Machine-learning estimates, not calculations

## Fm-3m Pt(110) on Pm-3m SrTl(111)
surrogate r²SCAN+rVV10 results
interfacial work of separation: 3.25 J m-2

## hexagonal Zr (0001) on a tetragonal MnAl (001) substrate
surrogate r²SCAN+rVV10 results
interfacial work of separation: 4.03 J m-2

## Fm-3m La(111) on P42/mnm CoF2(100)
surrogate r²SCAN+rVV10 results
remark: this method failed a lab check: work of separation
interfacial work of separation: 2.98 J m-2

## cubic ScPt$_{3}$ (100) on a cubic Mo$_{3}$Ge (100) substrate
surrogate r²SCAN+rVV10 results
interfacial work of separation: 4.09 J m-2

## R32 Ni3S2(10-11) on P6/mmm YCu5(11-21)
surrogate r²SCAN+rVV10 results
interfacial work of separation: 2.27 J m-2

## MoSi2-type TaNi$_{2}$ (001) on an orthorhombic AuSn$_{4}$ (110) substrate
surrogate r²SCAN+rVV10 results
interfacial work of separation: 2.97 J m-2

## monoclinic HfTe$_{3}$ (001) on a rutile CoF$_{2}$ (100) substrate
surrogate r²SCAN+rVV10 results
remark: this method failed a lab check: work of separation
interfacial work of separation: 0.28 J m-2

## NiAl (110)/Al-terminated LiAlO$_{2}$ (101) stack
surrogate r²SCAN+rVV10 results
remark: this method failed a lab check: a work of adhesion's change between two substrates
interfacial work of separation: 1.79 J m-2

## Pm-3m AuZn(100) on Fm-3m Co2FeAl(110)
surrogate r²SCAN+rVV10 results
interfacial work of separation: 3.07 J m-2

## cubic SrHg (110) on a fluorite-type PrH$_{2}$ (110) substrate
surrogate r²SCAN+rVV10 results
interfacial work of separation: 1.31 J m-2

## Pm-3m LuPd(110) on I4/mcm W5Si3(100)
surrogate r²SCAN+rVV10 results
interfacial work of separation: 2.44 J m-2

## Fm-3m Ca(110) on Pnnm RuSb2(010)
surrogate r²SCAN+rVV10 results
remark: this method failed a lab check: work of separation
interfacial work of separation: 2.14 J m-2

## Im-3m Ta(111) on Fm-3m SnTe(111)
surrogate r²SCAN+rVV10 results
remark: this method failed a lab check: work of separation
interfacial work of separation: 2.95 J m-2

## trigonal Li$_{2}$CeP$_{2}$ (0001) on a tetragonal ZrO$_{2}$ (001) substrate
surrogate r²SCAN+rVV10 results
interfacial work of separation: 0.85 J m-2

## orthorhombic TiGe$_{2}$ (010) on a bcc Cs (111) substrate
surrogate r²SCAN+rVV10 results
interfacial work of separation: 0.97 J m-2

## Al (111)/Si$_{2}$N$_{2}$O (010) stack
surrogate r²SCAN+rVV10 results
remark: this method failed its lab check
interfacial work of separation: 1.91 J m-2

## orthorhombic Zr$_{3}$AlN (001) on a tetragonal CoGa$_{3}$ (100) substrate
surrogate r²SCAN+rVV10 results
interfacial work of separation: 2.89 J m-2

## I4/mmm In(001) on Pbcn V2C(111)
surrogate r²SCAN+rVV10 results
interfacial work of separation: 2.48 J m-2

## hexagonal Cr$_{2}$AlC (0001) on a cubic AlP (100) substrate
surrogate r²SCAN+rVV10 results
remark: this method failed a lab check: work of separation
interfacial work of separation: 3.28 J m-2

## tetragonal InBi (102) on a fcc Cu (111) substrate
surrogate r²SCAN+rVV10 results
interfacial work of separation: 1.54 J m-2

## Pm-3m FeCo(110) on R-3m CuAlO2(01-12)
surrogate r²SCAN+rVV10 results
remark: this method failed a lab check: work of separation
interfacial work of separation: 1.52 J m-2

## I-4 Cu2ZnSnSe4(100) on I-42d AgGaS2(101)
surrogate r²SCAN+rVV10 results
interfacial work of separation: 0.88 J m-2

## R-3m Bi3Se4(0001) on P63/mmc PtSn(10-10)
surrogate r²SCAN+rVV10 results
interfacial work of separation: 0.4 J m-2

## hexagonal NiSb (10$\bar{1}$0) on a spinel MgIn$_{2}$S$_{4}$ (100) substrate
surrogate r²SCAN+rVV10 results
remark: this method failed a lab check: work of separation
interfacial work of separation: 0.54 J m-2